Estimates, from a fitted model

ML-estimated band gap [eV]:
CeYTeO5: 2.66
NiGa2S2.4Te1.6: 1.11
cesium magnesium sulfide (Cs2Mg3S4): 4.36
NaGeBO4: 5.44
thallium manganese iodide (Tl4MnI6): 2.72
potassium silver antimonide (KAg2Sb): 0.77
Cu0.03Ag0.97AsS2: 2.00
PbSe0.97S0.03: 0.23
B4P4Ru: 1.91
Ce0.88Gd0.12O2: 3.14
silver aluminum gallium oxide (AgAl0.4Ga0.6O2): 2.68
Sr3SnTb2Se8: 1.98
Ir2CuCeCsS6: 0.88
V2Tl4Se11: 1.06
BaCl2O6: 7.59
cesium titanium tin bromide (Cs2Ti0.12Sn0.88Br6): 2.34
mercury zinc sulfide (Hg0.92Zn0.08S): 1.31
BaIn1.92Zr0.08Se4: 2.42
RbTbZnTe3: 1.73
Sb2Se2.37S0.63: 1.20
cadmium hydride (CdH2): 3.41
Au3HgK3C10N12: 3.76
NiTi12SO14: 0.29
BClLi4O11Pb7: 2.98
Sc2Sr3Cl2O5: 5.31
Cr2Cu2Ge4O13: 2.89
NiNb6O26PSb3: 3.20
ruthenium tungsten oxide (Ru0.37W0.63O2) (No. 136): 0.75
Sr4Sb2O: 1.34
Ga0.9Hg0.1Sb0.97Te0.03: 0.57
Ba4As3S8Cl: 2.40
lanthanum bismuth sulfide (La1.7Bi0.3S3): 1.86